ML-r2SCAN meta-GGA predicts that a-Zr46Ni12P42 (remark: a learned potential made the glass) has a ρ of 5.9 g cm⁻³.
ML-r2SCAN meta-GGA predicts that W53Ta14Si4B29 metallic glass (remark: a learned potential made the glass) has a ρ of 15.8 g cm⁻³.
ML-r2SCAN+rVV10 predicts that amorphous Si19Ge46Te35 (remark: a learned potential made the glass) has a ρ of 4.9 g cm⁻³.
ML-r2SCAN+rVV10 predicts that amorphous 61.1TiO2-15.3La2O3-13.9Al2O3-9.7Nb2O5 (mol%) (remark: a learned potential made the glass) has a ρ of 4.6 g cm⁻³.
ML-r2SCAN+rVV10 predicts that a-Si9As26Se65 (remark: a learned potential made the glass) has a ρ of 4.1 g cm⁻³.
ML-r2SCAN+rVV10 gives amorphous 82.4ZnO·7In2O3·10.7CaO (remark: a learned potential made the glass) a ρ of 5.5 g cm⁻³.
ML-r2SCAN+rVV10 gives amorphous 53B2O3-33Al2O3-14Nb2O5 (mol%) (remark: a learned potential made the glass) a ρ of 2.8 g cm⁻³.
ML-r2SCAN+rVV10 gives amorphous Si67Ba26Al7 oxynitride with 32% N (remark: a learned potential made the glass) a ρ of 3.6 g cm⁻³.
ML-r2SCAN+rVV10 predicts that a-Si57Sb43 (remark: a learned potential made the glass) has a ρ of 4.5 g cm⁻³.
ML-r2SCAN+rVV10 predicts that amorphous Ni58Si42 oxide (remark: a learned potential made the glass) has a ρ of 3.7 g cm⁻³.
ML-r2SCAN+rVV10 gives a-Hf0.64La0.36O0.435N0.924 (remark: a learned potential made the glass) a ρ of 8.5 g cm⁻³.
ML-r2SCAN+rVV10 gives amorphous Ge37Ga24Hf26Se13 (remark: a learned potential made the glass) a ρ of 8.2 g cm⁻³.
ML-r2SCAN meta-GGA predicts that amorphous Ta47Co38Si15 (remark: a learned potential made the glass) has a ρ of 13.1 g cm⁻³.
ML-r2SCAN+rVV10 predicts that amorphous Se76Ti24 oxide (remark: a learned potential made the glass) has a ρ of 4.2 g cm⁻³.
ML-r2SCAN+rVV10 predicts that amorphous 75WO3-13.1La2O3-11.9In2O3 (mol%) (remark: a learned potential made the glass) has a ρ of 6.2 g cm⁻³.
ML-r2SCAN meta-GGA gives amorphous Co35Fe53B12 (remark: a learned potential made the glass) a ρ of 7.9 g cm⁻³.